Surrogate-model predictions

Q: What does estimated HSE06 give for the Mg_Ca substitutional defect directly beside substitutional Ga on the Ca site in CaF2 (space group Fm-3m)?
A: The binding energy with pair and constituents neutral is 0.2 eV.